Values estimated by a neural network for known or invented materials (not simulated directly)

[ML-r2SCAN+rVV10 with HSE06 band edges] monolayer GaTe on Ru(10-10) (remark: this method failed a lab check): electron barrier height = 0.83 eV
[ML-r2SCAN+rVV10 with HSE06 band edges] ML HfSe2 in contact with Cr (110) (remark: this method failed a lab check): electron barrier height = 0.30 eV
[ML-r2SCAN+rVV10 with HSE06 band edges] ML PbI2 in contact with Pb (100) (remark: this method failed a lab check): electron barrier height = -0.24 eV
[ML-r2SCAN+rVV10 with HSE06 band edges] ML MoSi2N4 in contact with PdTe2 (remark: this method failed a lab check): electron barrier height = 1.09 eV
[ML-r2SCAN+rVV10 with HSE06 band edges] monolayer Sb2Te3 on NiSi2(111) (remark: this method failed a lab check): electron barrier height = -0.16 eV
[ML-r2SCAN+rVV10 with HSE06 band edges] ML ZrS3 in contact with Ta (100) (remark: this method failed a lab check): electron barrier height = -0.05 eV
[ML-r2SCAN+rVV10 with HSE06 band edges] monolayer WSi2N4 on Rh(111) (remark: this method failed a lab check): electron barrier height = 1.37 eV
[ML-r2SCAN+rVV10 with HSE06 band edges] ML MoS2 in contact with PdTe2 (remark: this method failed a lab check): electron barrier height = 0.65 eV
[ML-r2SCAN+rVV10 with HSE06 band edges] ML ZrS3 in contact with TiN (100) (remark: this method failed a lab check): electron barrier height = 0.15 eV
[ML-r2SCAN+rVV10 with HSE06 band edges] monolayer PtTe2 on Rh(111) (remark: this method failed a lab check): electron barrier height = 1.06 eV
[ML-r2SCAN+rVV10 with HSE06 band edges] ML SnSe in contact with Zr (0001) (remark: this method failed a lab check): electron barrier height = 0.84 eV
[ML-r2SCAN+rVV10 with HSE06 band edges] monolayer MoSe2 on Ag(100) (remark: this method failed a lab check): electron barrier height = 0.53 eV
[ML-r2SCAN+rVV10 with HSE06 band edges] ML SnSe2 in contact with Sn (101) (remark: this method failed a lab check): electron barrier height = 0.05 eV
[ML-r2SCAN+rVV10 with HSE06 band edges] ML Sb2Te3 in contact with TaN (100) (remark: this method failed a lab check): electron barrier height = -0.36 eV
[ML-r2SCAN+rVV10 with HSE06 band edges] ML GeSe in contact with In (101) (remark: this method failed a lab check): electron barrier height = 0.72 eV
[ML-r2SCAN+rVV10 with HSE06 band edges] ML GeSe in contact with Os (0001) (remark: this method failed a lab check): electron barrier height = 0.86 eV
[ML-r2SCAN+rVV10 with HSE06 band edges] ML WSSe (Se side down) in contact with Cu3Au (111) (remark: this method failed a lab check): electron barrier height = 0.91 eV
[ML-r2SCAN+rVV10 with HSE06 band edges] ML PtSe2 in contact with AuAl2 (111) (remark: this method failed a lab check): electron barrier height = 0.88 eV
[ML-r2SCAN+rVV10 with HSE06 band edges] ML MoSSe (S side down) in contact with Ta2Se (remark: this method failed a lab check): electron barrier height = 0.12 eV
[ML-r2SCAN+rVV10 with HSE06 band edges] ML MoS2 in contact with Tl (0001) (remark: this method failed a lab check): electron barrier height = 0.22 eV
[ML-r2SCAN+rVV10 with HSE06 band edges] ML MoSSe (S side down) in contact with Td-WTe2 (remark: this method failed a lab check): electron barrier height = 0.33 eV
[ML-r2SCAN+rVV10 with HSE06 band edges] ML ZrSe2 in contact with TiC (100) (remark: this method failed a lab check): electron barrier height = 0.25 eV
[ML-r2SCAN+rVV10 with HSE06 band edges] ML antimonene in contact with NbC (100) (remark: this method failed a lab check): electron barrier height = 0.43 eV
[ML-r2SCAN+rVV10 with HSE06 band edges] monolayer MoS2 on Ni(111) (remark: this method failed a lab check): electron barrier height = 0.77 eV
[ML-r2SCAN+rVV10 with HSE06 band edges] ML MoSSe (S side down) in contact with Mo (111) (remark: this method failed a lab check): electron barrier height = 0.70 eV
[ML-r2SCAN+rVV10 with HSE06 band edges] ML GaTe in contact with NiTe2 (remark: this method failed a lab check): electron barrier height = 0.92 eV
[ML-r2SCAN+rVV10 with HSE06 band edges] ML BiOI in contact with NiSi2 (111) (remark: this method failed a lab check): electron barrier height = -0.25 eV
[ML-r2SCAN+rVV10 with HSE06 band edges] monolayer α-In2Se3 (tetrahedral In down) on TaN(110) (remark: this method failed a lab check): electron barrier height = 0.47 eV
[ML-r2SCAN+rVV10 with HSE06 band edges] ML SnO in contact with 1T-TaS2 (remark: this method failed a lab check): electron barrier height = 2.81 eV
[ML-r2SCAN+rVV10 with HSE06 band edges] ML HfSe2 in contact with ZrC (100) (remark: this method failed a lab check): electron barrier height = 0.17 eV
[ML-r2SCAN+rVV10 with HSE06 band edges] ML PbI2 in contact with Pd (100) (remark: this method failed a lab check): electron barrier height = 1.00 eV
[ML-r2SCAN+rVV10 with HSE06 band edges] ML SnSe2 in contact with Pt3Sn (111) (remark: this method failed a lab check): electron barrier height = 0.01 eV